These calculated values have been blurred a little, so none is exact

Q: What does approximate HSE give for a complex of a silicon-on-hafnium antisite defect and titanium at the hafnium position (Si_Hf–Ti_Hf) in tetragonal hafnium(IV) silicate (I41/amd) (remark: the host may rearrange around Si_Hf–Ti_Hf(+2))?
A: The charge-state transition level (+2/+1) referenced to the VBM is 0.28 eV.

Task: estimate the approximate HSE result for Pd on Si's site in diamond cubic Si (Fd-3m).
Answer: charge-state transition level (+2/+1) referenced to the VBM 0.59 eV

Task: estimate the approximate HSE result for a complex of calcium at the gallium position and magnesium at the gallium position (Ca_Ga–Mg_Ga) in hexagonal gallium mononitride.
Answer: charge-state transition level (−1/−2) referenced to the VBM 1.13 eV

Q: What does approximate HSE give for Sc on Si's site next to a vacancy of Si in 4H-SiC (P63mc) (remark: Sc_Si–v_Si(-2) can rearrange into a lower defect; Sc_Si–v_Si(-3) can rearrange into a lower defect; Sc_Si–v_Si can rearrange into a lower defect)?
A: The charge-state transition level (−2/−3) referenced to the VBM is 2.67 eV.

Task: estimate the approximate HSE result for a complex of substitutional aluminum and substitutional nitrogen (Al_C–N_C) in diamond (carbon).
Answer: charge-state transition level (+1/0) referenced to the VBM -0.19 eV

Task: estimate the approximate HSE result for a complex of nitrogen at the oxygen position and strontium at the hafnium position (N_O–Sr_Hf) in monoclinic ordered Hf0.5Zr0.5O2 (Pc) (ordered alloy).
Answer: charge-state transition level (+2/+1) referenced to the VBM 1.19 eV

Q: What does approximate HSE give for nitrogen at the oxygen position (N_O) in cubic yttrium sesquioxide (Ia-3)?
A: The charge-state transition level (0/−1) referenced to the VBM is 2.53 eV.

Q: What does approximate HSE give for Sr on Hf's site next to Ta on Hf's site in HfO2 (Pca21) (remark: some electrons of Sr_Hf–Ta_Hf(-5) may be the host's own; Sr_Hf–Ta_Hf(-5) may not be converged; some electrons of Sr_Hf–Ta_Hf(-6) may be the host's own; Sr_Hf–Ta_Hf(-6) may not be converged)?
A: The charge-state transition level (−5/−6) referenced to the VBM is 5.79 eV.